compound; space group; method; remark; result
cubic BaF2(110)/Si3Ru(110) [P-4m2] [diamond structure (100)]; -; ML-r2SCAN+rVV10; this method failed a lab check; separation work 0.74 J/m^2
c-BN(110)/hexagonal Ru(10-11), lattice match 3; -; ML-r2SCAN+rVV10; this method failed a lab check; separation work 2.76 J/m^2
cubic SrPd2(100)/orthorhombic PtGeSe(010) stack; -; ML-r2SCAN+rVV10 with HSE06 band edges; this method failed a lab check; n-type barrier height 0.30 eV
triclinic Al2Pt2SrRb2O5; P1; ML-DFT (r2SCAN); -; lattice contribution to the thermal conductivity at room temperature (directional average, single isotope per element, r2SCAN + BTE) 1.36 W/(m·K)